Estimated by a model fitted to DFT

formula; space group; system; functional; result
β-Ga2O3; -; C-for-Ga substitution neighboring interstitial H; ML-HSE06; binding energy of the complex for C(Ga)^+1 + H(i)^+1 + 2 e⁻ -> (C(Ga)-H(i))^0 (positive means attraction) 1.85 eV
monoclinic ZrO2; P21/c; Si-for-Zr substitution neighboring interstitial Be; ML-HSE06; binding energy of the complex for neutral defects (positive means attraction) 1.73 eV
2H-MoS2; -; Al-for-Mo substitution neighboring interstitial Na; surrogate HSE06; binding energy of the complex for neutral defects (positive means attraction) 1.85 eV
baddeleyite-type HfO2; -; Br-for-O substitution neighboring interstitial C; ML-estimated HSE06; binding energy of the complex for Fermi level at the host's own trapped hole's level (positive means attraction) -1.88 eV
zincblende Si0.5Ge0.5; F-43m; Pt-for-Ge substitution neighboring a Sn-for-Ge substitution, ordered alloy; ML-predicted HSE06; binding energy of the complex for Pt(Ge)^0 + Sn(Ge)^0 -> (Pt(Ge)-Sn(Ge))^0 (positive means attraction) 0.14 eV
sphalerite ZnTe; -; P-for-Te substitution neighboring a Si-for-Te substitution; surrogate HSE06; binding energy of the complex for P(Te)^-1 + Si(Te)^-2 -> (P(Te)-Si(Te))^-3 (positive means attraction) -0.44 eV
ordered Hf0.5Zr0.5O2; Pc; B-for-Zr substitution neighboring a Lu-for-Hf substitution, ordered alloy; ML-estimated HSE06; binding energy of the complex for B(Zr)^-3 + Lu(Hf)^-1 -> (B(Zr)-Lu(Hf))^-4 (positive means attraction) -0.19 eV
ceria (CeO2); -; Ca-for-Ce substitution neighboring a Fe-for-Ce substitution; surrogate HSE06; binding energy of the complex for Ca(Ce)^-2 + Fe(Ce)^0 -> (Ca(Ce)-Fe(Ce))^-2 (positive means attraction) 0.37 eV
rutile SnO2; -; Si-for-Sn substitution neighboring interstitial H; estimated HSE06; binding energy of the complex for Si(Sn)^0 + H(i)^+1 -> (Si(Sn)-H(i))^+1 (positive means attraction) 0.49 eV
bixbyite In2O3; Ia-3; Sr-for-In substitution neighboring a W-for-In substitution; estimated HSE06; binding energy of the complex for E_F at the CBM (positive means attraction) 1.32 eV
wurtzite GaN; -; Zr-for-Ga substitution neighboring interstitial Be; estimated HSE06; binding energy of the complex for neutral defects (positive means attraction) -0.08 eV
diamond (C); -; substitutional Sn dopant neighboring interstitial Ni; ML-predicted HSE06; binding energy of the complex for Sn(C)^0 + Ni(i)^+1 -> (Sn(C)-Ni(i))^+1 (positive means attraction) 0.38 eV
beta-Si3N4; P63/m; Ta-for-Si substitution neighboring a Ti-for-Si substitution; ML-estimated HSE06; binding energy of the complex for Ta(Si)^0 + Ti(Si)^-1 -> (Ta(Si)-Ti(Si))^-1 (positive means attraction) 0.77 eV
zincblende SiC; -; I-for-C substitution neighboring a Li-for-C substitution; ML-HSE06; binding energy of the complex for E_F at the CBM (positive means attraction) 1.67 eV
CaF2; Fm-3m; K on Ca's site next to S on F's site; surrogate HSE06; binding energy of the complex for K(Ca)^-1 + S(F)^+3 -> (K(Ca)-S(F))^+2 (positive means attraction) 2.4 eV
Si2N2O; Cmc21; Mg on Si's site next to Ta on Si's site; surrogate HSE06; binding energy of the complex for E_F at the VBM (positive means attraction) 0.41 eV
ZB GaAs; -; interstitial H neighboring interstitial K; ML-estimated HSE06; binding energy of the complex for E_F at midgap (positive means attraction) 0.24 eV
zircon-type HfSiO4; -; P-for-Si substitution neighboring a Zn-for-Hf substitution; estimated HSE06; binding energy of the complex for E_F at midgap (positive means attraction) 1 eV
alpha-quartz GeO2; -; Cl-for-O substitution neighboring a Ga-for-Ge substitution; estimated HSE06; binding energy of the complex for Cl(O)^+1 + Ga(Ge)^0 -> (Cl(O)-Ga(Ge))^+1 (positive means attraction) 0.83 eV
rhombohedral LaAlO3; -; Ag-for-La substitution neighboring a Na-for-Al substitution; estimated HSE06; binding energy of the complex for Ag(La)^-1 + Na(Al)^0 -> (Ag(La)-Na(Al))^-1 (positive means attraction) 1.28 eV
diamond cubic Si; Fd-3m; C on Si's site next to O on Si's site; ML-HSE06; binding energy of the complex for E_F at the CBM (positive means attraction) 1.24 eV
zincblende GaP; -; Y-for-Ga substitution neighboring an Y-for-Ga substitution; estimated HSE06; binding energy of the complex for E_F at the VBM (positive means attraction) -0.11 eV
zincblende ZnSe; F-43m; Cl-for-Se substitution neighboring a Sr-for-Zn substitution; ML-predicted HSE06; binding energy of the complex for neutral defects (positive means attraction) 0.33 eV
cubic Sc2O3; Ia-3; Ge-for-Sc substitution neighboring a Sb-for-Sc substitution; ML-predicted HSE06; binding energy of the complex for Ge(Sc)^+1 + Sb(Sc)^0 -> (Ge(Sc)-Sb(Sc))^+1 (positive means attraction) 0.34 eV